Rough figures, taken from calculations and perturbed at random

Interstitial As (As_i) diffusion in BN [P63/mmc] (hexagonal, charge state -1) was studied in approximate r2SCAN meta-GGA, where its migration barrier in the (0 0 1) plane equals 0.46 eV.

Interstitial B (B_i) diffusion in SiO2 [P3221] (α-quartz, charge state +3) was studied in approximate r2SCAN meta-GGA, where its [0 0 1] migration barrier equals 0.67 eV.

Within approximate r2SCAN meta-GGA, interstitial He (He_i) diffusion in TiC (titanium carbide) [Fm-3m] (rock-salt) is found to have a 3D migration barrier of 0.11 eV.

F migration by the interstitial mechanism in GaN [P63mc] (wurtzite, charge -1) was studied in approximate r2SCAN meta-GGA, where its [0 0 1] migration barrier equals 2.26 eV.

Mn migration by the interstitial mechanism in MgO [Fm-3m] (rock-salt, charge +2, unpaired electrons: 5) was studied in approximate r2SCAN meta-GGA, where its 3D migration barrier equals 0.78 eV.

Interstitial Br (Br_i) diffusion in CdTe (cadmium telluride) (charge state -1) was studied in approximate r2SCAN meta-GGA, where its 3D migration barrier equals 1.21 eV.

Ga migration by the interstitial mechanism in Ge [Fd-3m] (diamond-cubic, charge +1) was studied in approximate r2SCAN meta-GGA, where its 3D migration barrier equals 1.24 eV.

Vacancy-assisted diffusion of substitutional Zr on Ti sites in TiN (titanium nitride) was studied in approximate r2SCAN meta-GGA, where its 3D migration barrier equals 4.44 eV.